Estimated by a model fitted to DFT

With surrogate r2SCAN+rVV10, we obtain for YbSi2(10-11) on an Ac(111) substrate an ideal work of separation of 1.9 J/m^2. Calculations on AlB2(10-12) on a BeSe(110) substrate with surrogate r2SCAN+rVV10 (remark: this method failed a lab check: work of separation) yield an ideal work of separation of 0.5 J/m^2. With surrogate r2SCAN+rVV10, we obtain for NbIr3(111) on a Pd5B2(100) substrate an ideal work of separation of 4.3 J/m^2. Calculations on PrHg(110) on a BaAg5(11-21) substrate with surrogate r2SCAN+rVV10 yield an ideal work of separation of 1.6 J/m^2. Calculations on C2/c Cu6Sn5(001) on Im-3m Ta(110) with surrogate r2SCAN+rVV10 yield an ideal work of separation of 3.3 J/m^2. Calculations on MoB2(10-14) on a BaTe3(100) substrate with surrogate r2SCAN+rVV10 (remark: this method failed a lab check: work of separation) yield an ideal work of separation of 1.7 J/m^2. Calculations on GdNbO4(110) on a NaI(100) substrate with surrogate r2SCAN+rVV10 yield an ideal work of separation of 0.5 J/m^2. With surrogate r2SCAN+rVV10, we obtain for LaCuO3(01-12) on a MnSe(100) substrate (remark: this method failed a lab check: work of separation) an ideal work of separation of 2.2 J/m^2.